ML estimates for known or invented materials (not simulated directly).

- Nb$_{3}$CrPdAu (space group P$\bar{6}$), Nb vacancy ($\mathrm{V_{Nb}}$) diffusion, path: the easiest: ML-r2SCAN on a learned potential's paths migration barrier 1.01 eV
- MoSiC2 (space group P63mc), (11-20) surface: ML-DFT (r2SCAN) surface energy 2.47 J/m2
- Sr$_{6}$MgNi$_{2}$O$_{9}$ (space group P$\bar{4}$), O vacancy (VO): ML-DD-RSH-CAM (remark: further charges may be stable) transition level above valence band (+1/0) 3.51 eV
- RhGaO$_{3}$ (space group R$\bar{3}$c): ML-hybrid DFT (HSE06) energy of formation -1.37 eV/atom
- CaSb$_{2}$O$_{4}$ (space group P4$_{2}$/mbc), T = 300 K: ML-DFT (r2SCAN) isotopically pure lattice thermal conductivity 2.67 W/(m K)
- C22H14P4O4 (space group P1): ML-hybrid DFT (HSE06) estimated band gap 3.62 eV
- HgZn$_{2}$Si$_{3}$As$_{6}$ (space group C2), (001) slab: ML-DFT (r2SCAN) ionization energy 5.17 eV
- TlNi$_{2}$GeO$_{3}$(VO$_{4}$) (space group P$\bar{3}$), (0001) slab: ML-r2SCAN+U+rVV10 ionization energy 6.00 eV